{"compound": "monoclinic BaO8TeTi2", "space_group": "C2/m, monoclinic", "system": "T = 300 K", "method": "ML-r²SCAN", "isotopically pure lattice thermal conductivity [W/(m K)]": 2.89}
{"compound": "LiBaAs", "space_group": "Pnma", "method": "ML-r2SCAN+rVV10", "mean lattice thermal conductivity with one isotope of each element at 300 K by the Boltzmann equation in r2SCAN [W/(m K)]": 2.11}
{"compound": "orthorhombic BeGeN2", "space_group": "Pna2_1, orthorhombic", "system": "T = 300 K", "method": "ML-r²SCAN", "isotopically pure lattice thermal conductivity [W/(m K)]": 79}
{"compound": "monoclinic AuNdO3", "space_group": "P2_1/m, monoclinic", "system": "T = 300 K", "method": "ML-r²SCAN", "isotopically pure lattice thermal conductivity [W/(m K)]": 11.1}